Machine-learning estimates for possibly hypothetical materials (not simulated directly):

compound	theory	remark	result
monolayer MoSe2 on ZrTe2	ML-r²SCAN+rVV10	-	unrelaxed interfacial cleavage energy 0.27 J m⁻²
TcAu on a-Al₂O₃	ML-r2SCAN	a learned potential made the glass	work of separation with slabs frozen at the interface geometry 0.64 J m⁻²